A fitted model's guesses for real and hypothetical materials (not calculations):

ML-DFT-r2SCAN run on TiIr3/GaAs(110) stack finished: interface energy per unit area = 0.84 J m⁻²
ML-r2SCAN with HSE06 band edges run on CsAlTiO4 (Pna21), O vacancy (remark: further charges may be stable) finished: (+/0) defect level above the top of the valence band = 3.73 eV